Estimates for ideal, clean interfaces

Calculations on Al(111) on KCl(001) (rock salt structure) with ML-r2SCAN+rVV10 (remark: this method failed a lab check: a work of adhesion's change between two substrates) yield a reversible work per unit area to separate the interface into two free surfaces of 0.28 J m⁻².
Calculations on an Er(10-11)/Nb4N5(100) stack with ML-r2SCAN+rVV10 yield a work per unit area to separate the interface into two free surfaces of 3.81 J m⁻².
Calculations on a Pd13Te3(111)/BaAl2O4(0001) stack with ML-r2SCAN+rVV10 (remark: this method failed a lab check: work of separation) yield a work per unit area to separate the interface into two free surfaces of 1.5 J m⁻².
With ML-r2SCAN+rVV10, we obtain for a Rh(100)/PtAl(110) stack a work per unit area to separate the interface into two free surfaces of 4.18 J m⁻².
Calculations on a TaNi2(110)/K(111) stack with ML-r2SCAN+rVV10 yield a work per unit area to separate the interface into two free surfaces of 1.06 J m⁻².
Calculations on a TmAu(111)/CaCN2(11-20) stack with ML-r2SCAN+rVV10 (remark: this method failed a lab check: work of separation) yield a work per unit area to separate the interface into two free surfaces of 1.13 J m⁻².
With ML-r2SCAN+rVV10, we obtain for a CoSi2(110)/Sr3BiN(110) stack (remark: this method failed a lab check: work of separation) a work per unit area to separate the interface into two free surfaces of 1.36 J m⁻².
With ML-r2SCAN+rVV10, we obtain for a B6O(10-11)/tetragonal GeO2(101) stack a work per unit area to separate the interface into two free surfaces of 3.61 J m⁻².
Calculations on Pm-3m ZrRh3(110) on F-43m ZnS(110) with ML-r2SCAN+rVV10 (remark: this method failed a lab check: work of separation) yield a work per unit area to separate the interface into two free surfaces of 2.4 J m⁻².
Calculations on a Ni3C(01-12)/GeS(100) stack with ML-r2SCAN+rVV10 (remark: this method failed a lab check: work of separation) yield a work per unit area to separate the interface into two free surfaces of 2.57 J m⁻².
With ML-r2SCAN+rVV10, we obtain for Fm-3m Co2MnGa(110) on I41/amd Sn(100) a work per unit area to separate the interface into two free surfaces of 2.3 J m⁻².
With ML-r2SCAN+rVV10, we obtain for R-3m PdCoO2(01-12) on Pbcn BiVO4(001) (remark: this method failed a lab check: work of separation) a work per unit area to separate the interface into two free surfaces of 0.99 J m⁻².
Calculations on a Co2MnGa(110)/HoRh(110) stack with ML-r2SCAN+rVV10 yield a work per unit area to separate the interface into two free surfaces of 3.39 J m⁻².
With ML-r2SCAN+rVV10, we obtain for a ZnSiAs2(110)/RbBr(110) stack a work per unit area to separate the interface into two free surfaces of 0.26 J m⁻².
Calculations on a ZrTe5(010)/PtSn2(111) stack with ML-r2SCAN+rVV10 yield a work per unit area to separate the interface into two free surfaces of 0.35 J m⁻².
With ML-r2SCAN+rVV10, we obtain for a ZrN(100)/YSi(111) stack a work per unit area to separate the interface into two free surfaces of 1.44 J m⁻².
With ML-r2SCAN+rVV10, we obtain for a KCl(110)/FeSe2(101) stack a work per unit area to separate the interface into two free surfaces of 0.32 J m⁻².
Calculations on a cubic SrZrO3(100)/AgCuS(010) stack with ML-r2SCAN+rVV10 yield a work per unit area to separate the interface into two free surfaces of 0.67 J m⁻².
Calculations on Pm-3m HoTl(110) on Pm-3m NbRh3(111) with ML-r2SCAN+rVV10 yield a work per unit area to separate the interface into two free surfaces of 3.5 J m⁻².
With ML-r2SCAN+rVV10, we obtain for a NbSe2(0001)/Ni2Si(001) stack a work per unit area to separate the interface into two free surfaces of 1.38 J m⁻².
With ML-r2SCAN+rVV10, we obtain for an InGaAs2(001) [zincblende (100)]/InAs(100) stack a work per unit area to separate the interface into two free surfaces of 2.03 J m⁻².
Calculations on P63/mmc Tc(10-10) on P-4m2 InGaSb2(100) [zincblende (110)] with ML-r2SCAN+rVV10 (remark: this method failed a lab check: work of separation) yield a work per unit area to separate the interface into two free surfaces of 2.35 J m⁻².
Calculations on a film of Pb(111) on TiC(001) with ML-r2SCAN+rVV10 (remark: this method has passed no lab check, and failed one on pairs that react) yield a reversible work per unit area to separate the interface into two free surfaces of 1.12 J m⁻².
Calculations on a PdCoO2(0001)/CaSc2O4(001) stack with ML-r2SCAN+rVV10 (remark: this method failed a lab check: work of separation) yield a work per unit area to separate the interface into two free surfaces of 2.04 J m⁻².